Output of a DFT surrogate for known or invented materials:

copper manganese gallium sulfide (CuMnGaS3) (Cm), Ga_S | ML-r²SCAN+rVV10 with HSE06 band edges (remark: further charges may be stable) | transition level above valence band (0/-1) 1.3 eV
KNa2HoSi6O15 (Imma), v_K | ML-r²SCAN with HSE06 band edges (remark: further charges may be stable; 4f levels left out) | transition level above valence band (0/-1) 1.7 eV